Learned estimates of DFT results

When amorphous Mg84B16 oxynitride with 81% N is calculated with ML-r2SCAN (remark: a learned potential made the glass), the εs is 10.8. When amorphous Sn–Te–Se (37 at.% Sn, 27 at.% Te and 36 at.% Se) is calculated with ML-r2SCAN (remark: a learned potential made the glass), the εs is 33.1. We ran ML-r2SCAN on amorphous ZrTeTaSiOx (Zr:Te:Ta:Si = 52:20:17:11) (remark: a learned potential made the glass) and found that its εs is 17.8. We ran ML-r2SCAN on amorphous Zn47Al43Ga5Mg5 oxide (remark: a learned potential made the glass) and found that its εs is 10.2. We ran ML-r2SCAN on amorphous AlBSiOx (Al:B:Si = 73:16:11) (remark: a learned potential made the glass) and found that its εs is 7.17. When amorphous Hf78Nb22 oxynitride with 12% N is calculated with ML-r2SCAN (remark: a learned potential made the glass), the εs is 22.0. We ran ML-r2SCAN on amorphous AlTiNaOx (Al:Ti:Na = 75:18:7) (remark: a learned potential made the glass) and found that its εs is 10.9. We ran ML-r2SCAN on amorphous SiZrPOx (Si:Zr:P = 48:36:16) (remark: a learned potential made the glass) and found that its εs is 7.8. We ran ML-r2SCAN on amorphous TiHfMgOx (Ti:Hf:Mg = 61:20:19) (remark: a learned potential made the glass) and found that its εs is 23.8. We ran ML-r2SCAN on amorphous gallium aluminum oxide (Ga0.69Al0.31O1.5) (remark: a learned potential made the glass) and found that its εs is 10.4. We ran ML-r2SCAN on amorphous tantalum titanium zirconium oxide (Ti/(Ta+Ti+Zr) = 0.09, Zr/(Ta+Ti+Zr) = 0.06) (remark: a learned potential made the glass) and found that its εs is 20.0. When amorphous BTiOx (B:Ti = 74:26) is calculated with ML-r2SCAN (remark: a learned potential made the glass), the εs is 6.74. When amorphous Ge–Te–Se (53 at.% Ge, 20 at.% Te and 27 at.% Se) is calculated with ML-r2SCAN (remark: a learned potential made the glass), the εs is 25.9. We ran ML-r2SCAN on amorphous HfAlTaOx (Hf:Al:Ta = 40:33:27) (remark: a learned potential made the glass) and found that its εs is 15.5. When amorphous Ge56Ga18In26 is calculated with ML-r2SCAN (remark: a learned potential made the glass), the εs is 24.7. We ran ML-r2SCAN on amorphous SiZrAlTiOx (Si:Zr:Al:Ti = 56:23:16:5) (remark: a learned potential made the glass) and found that its εs is 7.27. We ran ML-r2SCAN on amorphous Al-Si-O-N (cation ratio Al:Si = 86:14, N/(N+O) = 0.32) (remark: a learned potential made the glass) and found that its εs is 8.8. When amorphous Hf54Y28Ta13Al5 oxide is calculated with ML-r2SCAN (remark: a learned potential made the glass), the εs is 19.1. We ran ML-r2SCAN on amorphous AlSiKOx (Al:Si:K = 71:19:10) (remark: a learned potential made the glass) and found that its εs is 7.14. When amorphous SiZrInOx (Si:Zr:In = 70:17:13) is calculated with ML-r2SCAN (remark: a learned potential made the glass), the εs is 6.57. We ran ML-r2SCAN on amorphous HfScOx (Hf:Sc = 61:39) (remark: a learned potential made the glass) and found that its εs is 19.9. We ran ML-r2SCAN on amorphous LaBaOx (La:Ba = 51:49) (remark: a learned potential made the glass) and found that its εs is 20.4. We ran ML-r2SCAN on amorphous LaSiPOx (La:Si:P = 41:35:24) (remark: a learned potential made the glass) and found that its εs is 11.4. We ran ML-r2SCAN on amorphous Zn-La-O-N (cation ratio Zn:La = 63:37, N/(N+O) = 0.37) (remark: a learned potential made the glass) and found that its εs is 20.9.